Estimates from a network trained on simulations for possibly hypothetical materials (not calculations).

glassy La₀.₇₇Mg₀.₁₅Si₀.₀₈Ox by ML-DFT (r2SCAN) (remark: a learned potential made the glass) -> formation energy per atom (ΔEf) -3.35 eV per atom
PtCoO₂(0001)/BaCO₃(101) by ML-r²SCAN+rVV10 with HSE06 band edges (remark: this method failed a lab check) -> Ec − EF at the interface 2.46 eV
Li2BaGa2Ge2 [R-3m], (10-17) surface by ML-DFT (r2SCAN) -> workfunction 3.23 eV
Sr7Ru6O21 [R3], neutral O vacancy, O-rich by ML-DFT (r2SCAN) -> formation energy 2.47 eV
Fd-3m LaMg2(111) on F-43m GaP(110) by ML-r²SCAN+rVV10 with HSE06 band edges (remark: this method failed a lab check) -> Ec − EF at the interface 1.13 eV
H₈Si₁₂C₄O₂₃F₂ [P1, No. 1] by ML-DFT (r2SCAN) -> mh 11.5 m0
Be2Si2SbP3 [C2] by ML-hybrid DFT (HSE06) -> ε_inf 9.4
glassy Hf₀.₄₉Ca₀.₂₄Al₀.₁₈Zr₀.₀₉Ox by ML-DFT (r2SCAN) (remark: a learned potential made the glass) -> low-frequency dielectric constant 16.1